However they are worded, all statements below give machine-learned estimates of the named method's results, not calculations or measurements. Some random noise has been added.

The ML-r²SCAN+rVV10 data give the work of adhesion (energy per area to part the interface into relaxed surfaces, leaving the impurity where the energy is lower) for Ag (111) bonded to Zr-terminated CaZrO3 (010) (orthorhombic perovskite structure) with 0.92 ML of fluorine in between (remark: this method failed a lab check: a work of adhesion's change between two substrates) as 1.49 J m⁻².
Q: What is the ML-r²SCAN+rVV10 work of adhesion (energy per area to part the interface into relaxed surfaces, leaving the impurity where the energy is lower) for Sn (100) in contact with TiSi2 (001) (C49 structure) across an interface containing 7.4e14 atoms/cm² of phosphorus (remark: this method has passed no lab check, and failed one on pairs that react)? A: about 0.6 J m⁻².
The impurity-modified work of separation that ML-r2SCAN assigns to the Nb (110)/V2C (111) (ζ-Fe2N structure) boundary decorated with chlorine at a dose of 4.5e14 cm^-2 (remark: not checked against measurements) is about 1.65 J m⁻².
Note on an overlayer of TiN (001) on Ti-terminated TiB2 (0001) (aluminium diboride structure) with an amount of sulfur equivalent to 0.50 ML at the buried interface (remark: not checked against measurements): relaxed film-substrate work of separation with ML-r2SCAN is 1.1 J m⁻².
ML-r²SCAN+rVV10 | a layer of NiAl (110) on a substrate of N-terminated Ta2N (-12-11) (ε-Fe2N structure) with nitrogen impurities at 6.9e14 cm⁻² sandwiched between them (remark: this method has passed no lab check, and failed one on pairs that react) | work of separation after relaxation | 2.76 J m⁻²
The ML-r2SCAN relaxed work of separation for Ca (001) bonded to WC-terminated W2C (110) (ζ-Fe2N structure) with 12.5 atoms/nm² of phosphorus in between (remark: not checked against measurements) is about 1.73 J m⁻².
For a system consisting of Ag (001) on ZnO (10-10) (wurtzite structure) with hydrogen at a dose of 4.0e14 cm^-2 between them (remark: this method failed a lab check: a work of adhesion's change between two substrates), the ML-r²SCAN+rVV10 work of separation after relaxation is 1.2 J m⁻².
What does ML-r²SCAN+rVV10 give for the work of separation of the Ru (0001)-on-OsO2 (110) (rutile structure) interface carrying 8.3e14 atoms/cm² of chlorine (remark: this method has passed no lab check, and failed one on pairs that react)? 1.0 J m⁻².
Estimated relaxed work of separation for a film of Ag (111) on Ca-terminated CaTiO3 (010) (orthorhombic perovskite structure) with 4.3 atoms of hydrogen per square nanometre at the interface (remark: this method failed a lab check: a work of adhesion's change between two substrates) (ML-r²SCAN+rVV10): 0.75 J m⁻².
In this work, the impurity-modified work of separation for the Os (0001)/Ga2O3 (100) (β-gallia structure) junction incorporating 1.2e15 atoms/cm² of boron (remark: not checked against measurements) at the ML-r2SCAN level is 1.6 J m⁻².
The ML-r²SCAN+rVV10 result for the work of adhesion (energy per area to part the interface into relaxed surfaces, leaving the impurity where the energy is lower) of the interface between Re (0001) and ZrO2 (-111) (baddeleyite structure) containing 8.3e14 atoms/cm² of hydrogen (remark: this method failed a lab check: a work of adhesion's change between two substrates) is 0.9 J m⁻².
ML-r²SCAN+rVV10 puts the relaxed work of separation (cost per unit area of detaching the film, with the impurity on the more favourable face) for the Be (0001)/MgF2 (101) (rutile structure) junction incorporating zirconium at an areal density of 10.8 nm^-2 (remark: this method failed a lab check: a work of adhesion's change between two substrates) at 1.1 J m⁻².
